formula, symmetry, method, transverse sound speed [km/s]
Ca₂Ni₂Ag, P4/mbm, ML-DFT-r2SCAN, 2.33
MgZnGeF₆, P312, ML-DFT-r2SCAN, 2.58
ordered CuSe₀.₅S₀.₅, P-4m2, ML-DFT-r2SCAN, 1.76
Ca₁₂Po₃Te₃N₄, I4/mmm, ML-r²SCAN+rVV10, 2.67
La₆Co₂PtPd₃, C2/m, ML-DFT-r2SCAN, 1.57
Mg₄Fe₃₂Cu₃P₉, P-3m1, ML-DFT-r2SCAN, 2.91
Ni₂PdZr₃, P4/mmm, ML-DFT-r2SCAN, 1.99
BaSr3F8, Pm-3m, ML-DFT-r2SCAN, 2.71
La₂TiAuN, P4/mmm, ML-DFT-r2SCAN, 2.28
ordered Zn₀.₅Cd₀.₅Te₀.₅Se₀.₅, R3m, ML-r²SCAN+rVV10, 1.82
Zn5Ga2, Ibam, ML-DFT-r2SCAN, 1.66
ordered Al₀.₅In₀.₅Zn₁.₅Cd₁.₅, P3m1, ML-DFT-r2SCAN, 1.35